Predictions of a model fitted to DFT

ML-r²SCAN gives TiV2Ga [F-43m] a reflectance (650 nm) of 52.6 %.

ML-r²SCAN gives HfCa3Hg2 [Cmmm] a formation energy with spin-orbit coupling of -0.26 eV/atom.